Machine-learning estimates, not calculations

Fm-3m LaBi(100) on Im-3m Mo(110)
functional: ML-r2SCAN+rVV10
W_sep: 2.27 J/m^2

Pnma SrRuO3(010) on R32 Ni3S2(10-11)
functional: ML-r2SCAN+rVV10
W_sep: 1.9 J/m^2

trigonal Ag2F(10-10)/cubic FeSi(110) interface
functional: ML-r2SCAN+rVV10
remark: this method failed a lab check: work of separation
W_sep: 2.09 J/m^2

P42/mnm RuO2(110) on I-42d CuPN2(110)
functional: ML-r2SCAN+rVV10
remark: this method failed a lab check: work of separation
W_sep: 1.65 J/m^2